A machine-learned model estimated all of the following values to approximate the stated functional; they are not calculations or measurements. Some random noise has been added.

ML-estimated HSE06 predicts the pairwise binding energy for one Pd atom in an interstitial position and an interstitial Ta atom side by side in Ge (Fd-3m) (remark: all defects neutral) to be 1.3 eV.
For a complex of an extra Mo atom between lattice sites and Cr occupying one Ga site at nearest-neighbour separation in InGaAs2 (P-4m2), ML-estimated HSE06 gives the pair dissociation energy (energy needed to split the neutral pair into isolated neutral defects) as about 2.01 eV.
For a single Ag interstitial at the Si(001) face beneath a layer of Tl (remark: an idealized interface), ML-estimated r2SCAN gives the energy of segregation (dopant at the optimal interface site minus dopant in the semiconductor) as about -2.3 eV.
The ML-estimated r2SCAN interfacial segregation energy for one Co atom in an interstitial position located at the SiGe(001)/Ir2Si (Co2Si type) boundary (remark: an idealized interface) is -1.97 eV.
According to ML-estimated r2SCAN, the minimum segregation energy (interface minus semiconductor interior, at the most favourable site) for substitutional Zn on the Si site at the interface of Si(110) with an overlayer of Mg (remark: an idealized interface) equals about -1.4 eV.
We consider a pair of adjacent defects in anatase TiO2 comprising C on the O sublattice and Cl at a site normally held by O (remark: all defects neutral), for which the ML-estimated HSE06 pairwise binding energy is 2.67 eV.
System: the N_Si substitutional defect at the TaMoN (relaxed from COD 1525430)/SiGe(110) interface (remark: an idealized interface); functional: ML-estimated r2SCAN; interfacial segregation energy (energy at the preferred interface site, taking the semiconductor interior as zero): -2.0 eV.
For a system consisting of the Hf_i defect in the first coordination shell of Si occupying one F site in CaF2 (Fm-3m) (remark: all defects neutral), the ML-estimated HSE06 defect-pair binding energy is 2.88 eV.
